Approximate values: calculated results with some random noise added.

If approximate HSE06+SOC is used for the In0.25Al0.125Ga0.625As–Al0.5Ga0.5As0.9375P0.0625 heterointerface on a (001) GaAs substrate, the resulting valence-band edge of In0.25Al0.125Ga0.625As above that of Al0.5Ga0.5As0.9375P0.0625 is about 0.27 eV.
Applied to the β-(Al0.625Ga0.375)2O3–β-(Al0.375Ga0.625)2O3 heterointerface on a (010) β-Al1.25Ga0.75O3 substrate (remark: this method failed a lab check: barrier for holes), approximate dielectric-dependent hybrid+SOC gives the valence-band edge of β-Al1.25Ga0.75O3 above that of β-Al0.75Ga1.25O3 as 0.1 eV.
Note on the InGaP (62.5% In)–AlAsP (31.25% P) heterointerface on a (001) GaAs substrate: valence-band edge of In0.625Ga0.375P above that of AlAs0.6875P0.3125 with approximate HSE06+SOC is about 0.16 eV.
With approximate HSE06+SOC, the valence-band edge of Zn0.6875Cd0.3125Se above that of MgS for the ZnCdSe (68.75% Zn)–magnesium sulfide heterointerface on a (001) Hg0.125Zn0.875Se substrate is 1.48 eV.
Result for the In0.25Ga0.75As0.625Sb0.375–GaAsSb (43.75% Sb) heterointerface on a (001) InP substrate, approximate HSE06+SOC level, valence-band edge of In0.25Ga0.75As0.625Sb0.375 above that of GaAs0.5625Sb0.4375: about 0.03 eV.
With the approximate HSE06+SOC functional, the valence-band edge of GaAs0.5Sb0.5 above that of In0.875Al0.125As for GaAs0.5Sb0.5/In0.875Al0.125As on InP(001) works out to about 0.19 eV.
With the approximate dielectric-dependent hybrid+SOC functional, the valence-band edge of LaAl0.5Lu0.5O3 above that of PbSnO3 for the LaAl0.5Lu0.5O3–lead metastannate heterointerface on a (001) PbSnO3 substrate works out to -0.56 eV.
The approximate HSE06+SOC result for the valence-band edge of In0.9375Ga0.0625As0.6875P0.3125 above that of InAs0.5P0.5 of the In0.9375Ga0.0625As0.6875P0.3125–InAsP (50% P) heterointerface on a (001) GaSb substrate is about -0.02 eV.
Entry for the Ba0.5Sr0.5HfO3–strontium zirconate heterointerface on a (001) LaIn0.5Y0.5O3 substrate: approximate dielectric-dependent hybrid+SOC valence-band edge of Ba0.5Sr0.5HfO3 above that of SrZrO3 = 0.1 eV.
When the AlGaN (50% Al)–In0.0625Al0.375Ga0.5625N heterointerface on a (0001) GaN substrate (remark: this method failed a lab check: barrier for holes) is treated with approximate HSE06+SOC, the valence-band edge of Al0.5Ga0.5N above that of In0.0625Al0.375Ga0.5625N is about -0.28 eV.
Evaluating the valence-band edge of β-Al0.5In0.5GaO3 above that of β-Ga2O3 for β-Al0.5In0.5GaO3/β-Ga2O3 on β-Al0.5In0.5GaO3(010) (remark: this method failed a lab check: barrier for holes) with approximate dielectric-dependent hybrid+SOC gives about 0.26 eV.
